Surrogate-model predictions

- 4H-SiC [#186], Va_C-Fe_i pair: ML-predicted HSE06 association energy (energy cost of separating the pair) for (Va_C-Fe_i)[3+] from Va_C[2+] + Fe_i[1+] 0.19 eV
- wurtzite AlN, Li_Al-Na_i pair: ML-HSE06 association energy (energy cost of separating the pair) for neutral defects 5.84 eV
- monoclinic Ga2O3, Be_Ga-Ni_i pair: ML-predicted HSE06 association energy (energy cost of separating the pair) for neutral defects 3.22 eV
- diamond cubic Si, P_Si-Na_i pair: surrogate HSE06 association energy (energy cost of separating the pair) for Fermi level at the valence band maximum -0.54 eV
- m-HfO2, Te_O-W_Hf pair: ML-HSE06 association energy (energy cost of separating the pair) for (Te_O-W_Hf)[4+] from Te_O[2+] + W_Hf[2+] -0.38 eV
- baddeleyite (ZrO2), Hf_Zr-S_O pair: estimated HSE06 association energy (energy cost of separating the pair) for (Hf_Zr-S_O)[6+] from Hf_Zr[0] + S_O[6+] -0.02 eV